Li4AlRh3O8 (#166) was studied in ML-DFT (r2SCAN) (remark: without LO-TO splitting), where its highest zone-center phonon frequency equals 630 cm-1. Zr5As4Se (Immm) was studied in ML-DFT (r2SCAN) (remark: without LO-TO splitting), where its highest zone-center phonon frequency equals 258 cm-1. K2CuPb3O4 (#11) was studied in ML-DFT (r2SCAN) (remark: without LO-TO splitting), where its highest zone-center phonon frequency equals 558 cm-1. Dy2Be2SiO7 (#113) was studied in ML-DFT (r2SCAN) (remark: without LO-TO splitting), where its highest zone-center phonon frequency equals 1047 cm-1. Within ML-r2SCAN+U, Ni2P3S10 (P21/m) (remark: without LO-TO splitting) is found to have a highest zone-center phonon frequency of 625 cm-1. ThHf2O6 (#12) was studied in ML-hybrid DFT (HSE06) (remark: without LO-TO splitting), where its highest zone-center phonon frequency equals 734 cm-1. LaPdIn (#62) was studied in ML-DFT (r2SCAN) (remark: without LO-TO splitting), where its highest zone-center phonon frequency equals 156 cm-1. CdGaAsO (#160) was studied in ML-r2SCANh (remark: without LO-TO splitting), where its highest zone-center phonon frequency equals 491 cm-1.